compound	space group	theory	ω_p [eV]
TaVPt2	P-4	ML-DFT (r2SCAN)	3.39
Sc2LaGa9	P63/mmc	ML-DFT (r2SCAN)	4.59
SrNi₃Au₂	Imma, orthorhombic	ML-DFT (r2SCAN)	3.55
Sc₄Co₉Sb₁₂Au₅	Pmm2, orthorhombic	ML-DFT (r2SCAN)	2.39
Mn2RhAl	I-4m2	ML-DFT (r2SCAN)	2.97
Si2Ag3Au3S	P-62m	ML-DFT (r2SCAN)	3.51
Se2Ni3RuAs4	I4/mmm	ML-DFT (r2SCAN)	3.38
Sc₃P₂S	Immm, orthorhombic	ML-r2SCAN+rVV10	4.43